Values estimated by a neural network for real and hypothetical materials:

ML-r2SCAN+rVV10 run on amorphous (Al2O3)0.604(La2O3)0.198(SiO2)0.198 (remark: a learned potential made the glass) finished: formation energy = -3.3 eV/atom
ML-r²SCAN run on Sc5Si2Se3 (001) in Pmmn, No. 59 finished: surface energy = 0.5 J/m2
ML-r2SCAN, quasi-harmonic to first order run on Rh3Tl2KF12 in R-3m, No. 166 finished: mean linear thermal expansion at 300 K by r2SCAN = 17 10⁻⁶/K
ML-r²SCAN run on RbHf5N6 in P-6m2 finished: phonon-limited resistivity at 300 K = 36 μΩ cm
ML-r²SCAN run on Nd3B2N4 in Immm, No. 71, neutral V_N, nitrogen chemical potential at its upper limit finished: defect formation energy = 3.3 eV
ML-r2SCAN, quasi-harmonic to first order run on BeSnP2 in I-42d finished: mean linear thermal expansion at 300 K by r2SCAN = 5 10⁻⁶/K
ML-r2SCAN, quasi-harmonic to first order run on SiRuO4 in Cmmm finished: mean linear thermal expansion at 300 K by r2SCAN = 4 10⁻⁶/K
ML-r²SCAN run on MgP2B2N in Pmm2, No. 25 finished: bulk modulus = 124 GPa
ML-RPBE run on Ag6Au5Bi in Cmmm, (010) surface finished: adsorption energy of C by RPBE = 4.5 eV
ML-HSE06 + spin-orbit coupling run on MgS0.8125Te0.1875/AlP0.0625Sb0.9375, coherently strained to (001)-oriented InP (remark: this method failed a lab check) finished: electron barrier from the first layer into the second = 0.0 eV
ML-r2SCAN+rVV10 run on amorphous (ZrO2)0.52(BaO)0.324(Al2O3)0.156 (remark: a learned potential made the glass) finished: formation energy = -3.5 eV/atom
ML-r²SCAN run on stack with a mixed oxide of uranium (50%) and zirconium (50%) between amorphous SiO2 and amorphous HfO2 (remark: a learned potential made the glass; this method failed a lab check; the HfO2 is largely crystalline) finished: threshold shift = -0.17 V